half-Heusler NdNiBi; ML-r²SCAN; static relative permittivity: 23.2
PdAuZn₆ in P6̄m2, hexagonal; ML-r²SCAN; predicted bandgap: 0.00 eV